# Estimates from a network trained on simulations for materials that may not exist (not first-principles results)

As27K4Te69 glass | ML-r2SCAN+rVV10 (remark: a learned potential made the glass) | material density 5.46 g/cm³
Mn54B13P30Si3 glass | ML-r2SCAN meta-GGA (remark: a learned potential made the glass) | material density 5.41 g/cm³
amorphous Al68Zr17Mg15 oxide | ML-r2SCAN+rVV10 (remark: a learned potential made the glass) | material density 3.61 g/cm³
17In2O3–31.6SnO2–29.2GeO2–22.2ZnO glass (mol%) | ML-r2SCAN+rVV10 (remark: a learned potential made the glass) | material density 6.01 g/cm³